Machine-learning estimates for possibly hypothetical materials.

[ML-r2SCAN] YCo4Si (P-6m2): density = 7.13 g/cm³